Machine-learning estimates, not calculations

| Formula | Theory | Remark | Work of separation [J/m²] |
|---|---|---|---|
| P-62m Pd2Si(0001) on I4/mmm VNi3(101) | ML-estimated r2SCAN+rVV10 | - | 4.25 |
| cubic LaMg2 (100)/orthorhombic Zn2SnO4 (010) [spinel (110)] interface | ML-estimated r2SCAN+rVV10 | this method failed a lab check: work of separation | 3.99 |
| C15 PrMg2 (110)/monoclinic CoGe (001) interface | ML-estimated r2SCAN+rVV10 | - | 3.27 |
| I4/mcm Ta2Ni(211) on Pnna BiTaO4(010) | ML-estimated r2SCAN+rVV10 | this method failed a lab check: work of separation | 2.15 |
| Ru (0001)/La-terminated La2SiO5 (010) (X1 oxyorthosilicate type) | ML-estimated r2SCAN+rVV10 | this method failed a lab check: a work of adhesion's change between two substrates | 1.13 |
| perovskite CaSnO3 (001)/tetragonal CuGaS2 (101) interface | ML-estimated r2SCAN+rVV10 | - | 1.28 |
| AlB2-type YSi2 (11-20)/monoclinic Ir4Si5 (001) interface | ML-estimated r2SCAN+rVV10 | - | 2.32 |
| SiO2 (001) [P41212]/InSe (0001) [P-6m2] interface | ML-estimated r2SCAN+rVV10 | - | 0.54 |
| vacancy-ordered double perovskite Cs2ZrCl6 (111)/hexagonal CdSe (10-10) interface | ML-estimated r2SCAN+rVV10 | - | 0.22 |
| P63/mmc Cd(10-11) on Pm-3m LuMg(100) | ML-estimated r2SCAN+rVV10 | - | 2.45 |
| Na (110)/NaCl (001) (rock salt type) | ML-estimated r2SCAN+rVV10 | this method failed a lab check: a work of adhesion's change between two substrates | 0.19 |
| tetragonal Mo3B2 (100)/trigonal BaMg2As2 (10-11) interface | ML-estimated r2SCAN+rVV10 | this method failed a lab check: work of separation | 1.61 |